Wherever a method is named below, the value is a machine-learned estimate of what it would give, not a calculation or measurement. Some random noise has been added.

In the ML-predicted r²SCAN+rVV10 description of an interface holding carbon at a dose of 1.2e15 cm^-2 between cobalt (0001) and yttrium orthosilicate ($\bar{1}$11) (remark: this method failed a lab check: a work of adhesion's change between two substrates), the relaxed work of separation (cost per unit area of detaching the film, with the impurity on the more favourable face) is about 0.7 J/m^2.
Note that the ML-predicted r²SCAN separation energy per unit area (after relaxation, impurity kept on the side that minimizes the energy) for ditantalum boride (101) coated with gold (001), with nitrogen at a coverage of 0.62 ML at the boundary (remark: not checked against measurements) is 1.1 J/m^2.
In this work, the relaxed work of adhesion for a film of molybdenum (110) on tetragonal zirconia-type hafnium oxide (101) with 0.56 ML of oxygen at the interface (remark: this method failed a lab check: a work of adhesion's change between two substrates) at the ML-predicted r²SCAN+rVV10 level is about 1.64 J/m^2.
For platinum (111)/baddeleyite-type zirconia (001) with 7.5e14 chromium atoms per square centimetre between film and substrate (remark: not checked against measurements), we find the ML-predicted r²SCAN impurity-modified work of separation to be 1.71 J/m^2.
Result for the copper (111)-on-dinickel silicide (210) interface carrying 6.4e14 fluorine atoms per square centimetre (remark: this method has passed no lab check, and failed one on pairs that react), ML-predicted r²SCAN+rVV10 level, relaxed work of adhesion: about 1.33 J/m^2.
With ML-predicted r²SCAN+rVV10, the relaxed work of separation (cost per unit area of detaching the film, with the impurity on the more favourable face) for an overlayer of calcium (111) on scandium diboride (10$\bar{1}$1) with 1.0e15 atoms/cm² of sulfur at the buried interface (remark: this method has passed no lab check, and failed one on pairs that react) is about 0.9 J/m^2.
The predicted relaxed work of separation for the platinum (111)/yttrium fluoride (010) stack with a sheet density of 9.9e14 oxygen atoms per cm² between the layers (remark: not checked against measurements), using ML-predicted r²SCAN, is about 0.0 J/m^2.
Using ML-predicted r²SCAN, we find that the separation energy per unit area (after relaxation, impurity kept on the side that minimizes the energy) for the molybdenum (110)/zirconium nitride (110) junction incorporating a sheet density of 5.6e14 boron atoms per cm² (remark: not checked against measurements) is 3.82 J/m^2.
Modelling yttrium oxyfluoride (0001) covered first with sulfur at a dose of 1.2e15 cm^-2 and then with magnesium (0001) (remark: this method failed a lab check: a work of adhesion's change between two substrates) with ML-predicted r²SCAN+rVV10, one finds that the separation energy per unit area (after relaxation, impurity kept on the side that minimizes the energy) is 0.3 J/m^2.
The ML-predicted r²SCAN+rVV10 result for the relaxed separation energy per unit area of a film of palladium (111) on C-terminated tungsten carbide (0001) with sulfur at 11.4 atoms per nm² at the interface (remark: this method has passed no lab check, and failed one on pairs that react) is about 1.3 J/m^2.
What does ML-predicted r²SCAN+rVV10 give for the relaxed adhesion energy (work per area to split the interface, minimized over which surface keeps the impurity) of ruthenium (0001) bonded to baddeleyite-type hafnium oxide (111) with 8.2e14 carbon atoms per square centimetre in between (remark: this method failed a lab check: a work of adhesion's change between two substrates)? 1.5 J/m^2.
